Approximate values: calculated results with some random noise added.

Estimated work of interfacial separation for P21/m HfSe3(001) on Pm-3m KTaO3(100) (approximate r²SCAN+rVV10): 0.0 J/m2.
In this work, the work of interfacial separation for P63/mcm Nb5N6(0001) on P-3m1 Co2AlSi2(0001) at the approximate r²SCAN+rVV10 level is about 2.13 J/m2.
Based on approximate r²SCAN+rVV10, the work of interfacial separation for Heusler Co$_{2}$FeSi(100)/rock-salt KH(100) (remark: this method failed a lab check: work of separation) is estimated at 0.91 J/m2.
[approximate r²SCAN+rVV10] The work of interfacial separation for Pm-3n Nb3Ge(111) on Fm-3m Rh(111) is 4.99 J/m2.
Entry for tetragonal LaOBr(001)/tetragonal PbClF(001): approximate r²SCAN+rVV10 work of interfacial separation = 0.0 J/m2.
For the work of separation (WoS) of CuPd(110) on TiO2(001) (anatase structure) (remark: this method failed a lab check: a work of adhesion's change between two substrates), approximate r²SCAN+rVV10 yields about 1.17 J/m2.
We report the approximate r²SCAN+rVV10 work of separation (WoS) for FeSi-structured CoSi(001) covered by NiAl(110) as about 2.52 J/m2.
Based on approximate r²SCAN+rVV10, the work of interfacial separation for half-Heusler TaRuSb(110)/tetragonal Cu$_{2}$HgGeS$_{4}$(110) is estimated at about 2.00 J/m2.
Approximate r²SCAN+rVV10 work of interfacial separation for trigonal PtSe$_{2}$(0001)/orthorhombic AgCu$_{2}$PS$_{4}$(010) (remark: this method failed a lab check: work of separation): 0.22 J/m2.
Question: For P4/mbm Nb3B2(110) on Fddd TiSi2(010), what is the work of interfacial separation in approximate r²SCAN+rVV10? Answer: about 3.93 J/m2.
Q: What is the approximate r²SCAN+rVV10 work of interfacial separation for B2 HoMg(100)/monoclinic ZrTe$_{3}$(001)? A: 2.63 J/m2.
Using approximate r²SCAN+rVV10, we find that the work of interfacial separation for cubic BaMoO$_{3}$(110)/trigonal Ta$_{2}$C(01$\bar{1}$1) is about 2.39 J/m2.
With the approximate r²SCAN+rVV10 functional, the work of interfacial separation for Pm-3m RuAl(100) on R-3 Y6WO12(11-20) (remark: this method failed a lab check: work of separation) works out to 1.3 J/m2.
Turning to antiperovskite Ti$_{3}$InN(111)/fluorite CaF$_{2}$(111) (remark: this method failed a lab check: work of separation), the approximate r²SCAN+rVV10 work of interfacial separation amounts to 0.8 J/m2.
The approximate r²SCAN+rVV10 result for the work of separation (WoS) of matlockite-structured LaOBr(001) covered by Cd(0001) (remark: this method failed a lab check: a work of adhesion's change between two substrates) is 0.37 J/m2.
Note on tetragonal TiAl$_{3}$(112)/cubic AlP(110) (remark: this method failed a lab check: work of separation): work of interfacial separation with approximate r²SCAN+rVV10 is 1.6 J/m2.
Method: approximate r²SCAN+rVV10; property: work of interfacial separation; structure: monoclinic CoGe(001)/orthorhombic CoAsS(010) (remark: this method failed a lab check: work of separation); value: about 2.2 J/m2.
For A15 Nb$_{3}$Te(100)/orthorhombic Sr$_{3}$P$_{4}$(010) (remark: this method failed a lab check: work of separation), the work of interfacial separation expected from approximate r²SCAN+rVV10 is about 2.06 J/m2.
